Machine-learning estimates, not calculations

| Formula | Symmetry | System | Method | Remark | Result |
|---|---|---|---|---|---|
| molybdenite (MoS2) | P63/mmc | F on S's site next to Re on Mo's site | estimated HSE06 | shallow levels aren't counted | +1/0 charge-state transition energy above the VBM 0.53 eV |
| quartz-type GeO2 | - | 1NN complex of the Si_Ge substitutional defect with a single Ni interstitial | ML-HSE06 | shallow levels aren't counted | E(+2/+1) − E_VBM 2.22 eV |
| cubic ZnS | - | nearest-neighbor pair of an O interstitial and a F_S substitution | surrogate HSE06 | shallow levels aren't counted | +1/-1 thermodynamic level (from VBM) 1.19 eV |
| cubic BN | - | Ni on B's site next to P on N's site | estimated HSE06 | shallow levels aren't counted | ε(-1/-2) above the valence band maximum 4.69 eV |